Surrogate-model predictions

formula, method, remark, interfacial work of separation [J/m2]
tetragonal GeO₂ (110) with a bcc Ta (100) overlayer, ML-r2SCAN+rVV10, this method failed a lab check: work of separation, 2.55
hexagonal TiSe (101̄0) with a tetragonal TaO₂ (110) overlayer, ML-r2SCAN+rVV10, -, 1.75
cubic CoAl₂O₄ (100) with a monoclinic Al₂O₃ (100) overlayer, ML-r2SCAN+rVV10, -, 1.29
orthorhombic Si₂N₂O (100) with an antifluorite Ir₂P (110) overlayer, ML-r2SCAN+rVV10, this method failed a lab check: work of separation, 2.32
P6422 TaSi2(0001) on I-42d MgGeP2(110), ML-r2SCAN+rVV10, this method failed a lab check: work of separation, 1.88
P63/mmc Ti(10-10) on P63mc CdSe(10-10), ML-r2SCAN+rVV10, this method failed a lab check: work of separation, 2.21
rhombohedral LiPb (011̄2) with a tetragonal Nb₅Te₄ (100) overlayer, ML-r2SCAN+rVV10, -, 0.36
Im-3m Li(111) on I4/mmm Sr4As2O(101), ML-r2SCAN+rVV10, this method failed a lab check: work of separation, 0.86